Estimates from a network trained on simulations for real and hypothetical materials:

Q: What does ML-r2SCAN+rVV10 give for rhombohedral HgMnTe2 (R-3m, rhombohedral)?
A: The formation enthalpy is -0.26 eV/atom.

Task: estimate the ML-r2SCAN+rVV10 result for the neutral antimony vacancy in orthorhombic Sb2Se (Cmm2, orthorhombic) (Sb-rich).
Answer: defect formation energy 0.30 eV

Task: estimate the ML-DFT-r2SCAN result for the neutral oxygen vacancy in monoclinic K2Zn2O3 (P2_1/c, monoclinic) (O-rich).
Answer: defect formation energy 4.27 eV

Q: What does ML-DFT-r2SCAN give for trigonal Na4AlNH4 (P3m1, trigonal)?
A: The average electron effective mass is 0.43 m_e.